Surrogate-model predictions

Task: estimate the surrogate HSE result for Mo on Ga's site next to interstitial Be in beta-Ga2O3 (space group C2/m) (remark: shallow levels aren't counted).
Answer: (5+/4+) CTL above the VBM 0.92 eV

Q: What does surrogate HSE give for the S-Si pair (SO–SiO) in HZO (space group Pc) (ordered alloy structure) (remark: shallow levels aren't counted)?
A: The (4+/2+) CTL above the VBM is 2.62 eV.

Q: What does ML-predicted HSE give for the In-Te pair (InHf–TeO) in hafnia (space group Pca2₁) (remark: shallow levels aren't counted)?
A: The (7+/5+) CTL above the VBM is 0.59 eV.

Q: What does estimated HSE give for the Mg-Mo pair (MgCa–MoCa) in calcium fluoride (space group Fm3̄m)?
A: The association energy ((Mg_Ca–Mo_Ca)¹⁺ formed from Mg_Ca⁰ + Mo_Ca¹⁺, positive = bound) is 0.13 eV.